Surrogate-model predictions

Calculations on a hexagonal ZnS(10$\bar{1}$0) [4H polytype]/TlBiS$_2$(01$\bar{1}$2) junction with ML-estimated r²SCAN+rVV10 yield a work of separation per unit area of 0.61 J/m2.
With ML-estimated r²SCAN+rVV10, we obtain for a CoSi(110)/PtSi(100) junction a work of separation per unit area of 3.22 J/m2.
Calculations on an Au$_2$O$_3$(010)/GeSe(001) junction with ML-estimated r²SCAN+rVV10 yield a work of separation per unit area of 1.73 J/m2.
With ML-estimated r²SCAN+rVV10, we obtain for Pm-3m PrCd(110) on I4/mmm Tb2O2Te(103) (remark: this method failed a lab check: work of separation) a work of separation per unit area of 1.44 J/m2.
With ML-estimated r²SCAN+rVV10, we obtain for Pm-3m MgAg(100) on I4/mmm Rb2HgO2(001) (remark: this method failed a lab check: work of separation) a work of separation per unit area of 0.31 J/m2.
Calculations on Fm-3m YSb(100) on I4/m Zr5Te4(110) with ML-estimated r²SCAN+rVV10 yield a work of separation per unit area of 0.72 J/m2.
Calculations on Im-3m V(110) on R-3m GaGeTe(0001) with ML-estimated r²SCAN+rVV10 (remark: this method failed a lab check: work of separation) yield a work of separation per unit area of 1.41 J/m2.
With ML-estimated r²SCAN+rVV10, we obtain for a TaS$_3$(10$\bar{1}$)/CaZnF$_4$(112) junction (remark: this method failed a lab check: work of separation) a work of separation per unit area of 0.33 J/m2.
Calculations on a RhTe(10$\bar{1}$1)/Al(110) junction with ML-estimated r²SCAN+rVV10 yield a work of separation per unit area of 2.78 J/m2.
Calculations on a ScGe(111)/PrH$_2$(110) junction with ML-estimated r²SCAN+rVV10 yield a work of separation per unit area of 1.3 J/m2.
With ML-estimated r²SCAN+rVV10, we obtain for a TiSi$_2$(111) (Fddd)/OsP$_2$(010) junction (remark: this method failed a lab check: work of separation) a work of separation per unit area of 2.28 J/m2.
With ML-estimated r²SCAN+rVV10, we obtain for AgMg(110) on Ti-ended Ti3SiC2(0001) (312 MAX structure) (remark: this method has passed no lab check, and failed one on pairs that react) an interface separation energy of 3.04 J/m2.
Calculations on Ru(0001) on LiGaO2(010) (β-NaFeO2 structure) with ML-estimated r²SCAN+rVV10 (remark: this method failed a lab check: a work of adhesion's change between two substrates) yield an interface separation energy of 1.8 J/m2.
With ML-estimated r²SCAN+rVV10, we obtain for an InP(110)/LaYO$_3$(100) junction a work of separation per unit area of 1.36 J/m2.
With ML-estimated r²SCAN+rVV10, we obtain for a TaNi$_2$(001)/YGa$_2$(11$\bar{2}$0) junction a work of separation per unit area of 3.49 J/m2.
Calculations on P63/mmc PtSb(10-10) on Cmcm YGe3(010) with ML-estimated r²SCAN+rVV10 yield a work of separation per unit area of 1.9 J/m2.
With ML-estimated r²SCAN+rVV10, we obtain for a W$_2$C(111)/NbRu(101) junction a work of separation per unit area of 4.79 J/m2.
With ML-estimated r²SCAN+rVV10, we obtain for an Ag$_2$F(10$\bar{1}$0)/TiAl$_3$(112) junction a work of separation per unit area of 2.48 J/m2.
With ML-estimated r²SCAN+rVV10, we obtain for a Pd(111)/ZrTe$_3$(001) junction a work of separation per unit area of 1.69 J/m2.
Calculations on an Ag(100)/CoSi(110) junction with ML-estimated r²SCAN+rVV10 yield a work of separation per unit area of 2.21 J/m2.
With ML-estimated r²SCAN+rVV10, we obtain for F-43m CuCl(100) on Fm-3m MgS(100) a work of separation per unit area of 0.67 J/m2.
With ML-estimated r²SCAN+rVV10, we obtain for a V$_6$Si$_5$(010)/ScTaO$_4$(010) junction (remark: this method failed a lab check: work of separation) a work of separation per unit area of 1.26 J/m2.
Calculations on Fm-3m HfN(100) on P63/mmc Li3As(0001) with ML-estimated r²SCAN+rVV10 (remark: this method failed a lab check: work of separation) yield a work of separation per unit area of 0.92 J/m2.
With ML-estimated r²SCAN+rVV10, we obtain for a Cu$_3$Au(100)/KMgH$_3$(100) junction (remark: this method failed a lab check: work of separation) a work of separation per unit area of 0.69 J/m2.